- amorphous Mg38Al37Se25 oxide: ML-r2SCAN (remark: a learned potential made the glass) predicted gap with tail states 3.5 eV
- Se₀.₃₆As₀.₃₄Ge₀.₂₆Si₀.₀₄ glass: ML-r²SCAN+D3 (remark: a learned potential made the glass) predicted gap without tail states 1.4 eV
- Se₀.₅₈Ge₀.₂₆Te₀.₁₆ glass: ML-r²SCAN+D3 (remark: a learned potential made the glass) predicted gap without tail states 1.5 eV
- Te₀.₇₃Ge₀.₂₄Ga₀.₀₃ glass: ML-HSE06 (remark: a learned potential made the glass) predicted gap without tail states 1.2 eV